Crystal  Symmetry  Case  Theory  Formation energy [eV]
Co2 Fe1 Zn1  Fm-3m  neutral Fe vacancy, Fe-rich growth conditions  ML-r2SCAN meta-GGA  1.9
Dy2 S2 Te1  I41/acd  neutral Dy vacancy, Dy-rich growth conditions  ML-r2SCAN meta-GGA  7.9
Ca2 Li1 Ni2  Fdd2  neutral Ca vacancy, Ca-rich growth conditions  ML-r2SCAN meta-GGA  1.8
nickel molybdate  Cmcm  neutral O vacancy, O-rich growth conditions  ML-r2SCAN meta-GGA  4.6
Nb2 O5 P2 S5  Pnma  neutral O vacancy, O-rich growth conditions  ML-r2SCAN+rVV10  3.9
Ge7 Ru13 Te8  Cm  neutral Te vacancy, Te-rich growth conditions  ML-r2SCAN meta-GGA  2.9
In2 N1 P1 Sc3 Y3  Pm-3m  neutral In vacancy, In-rich growth conditions  ML-r2SCAN meta-GGA  3.8
CuLaW2O8  C2/c  neutral O vacancy, O-rich  ML-r2SCAN meta-GGA  4.8
Cu1 O1 S1 Sc1  P2221  neutral O vacancy, O-rich growth conditions  ML-r2SCAN meta-GGA  5.9
YV2Se6  I41/amd  neutral V vacancy, V-rich  ML-r2SCAN+rVV10  3.6
B3 Ni1 Ti2  Pmmm  neutral B vacancy, B-rich growth conditions  ML-r2SCAN meta-GGA  2.6
Cr1 Ti1  P4/mmm  neutral Cr vacancy, Cr-rich growth conditions  ML-r2SCAN meta-GGA  1.6